Estimates for ideal, clean interfaces

When Ti3B4(001) (Immm)/scandium vanadate (101) (I41/amd) is calculated with surrogate r²SCAN+rVV10 (remark: this method failed a lab check: work of separation), the work of separation W_sep is 2.27 J/m2.
We ran surrogate r²SCAN+rVV10 on cesium(110) (Im-3m)/TaRu(101) (P4/mmm) and found that its work of separation W_sep is 0.87 J/m2.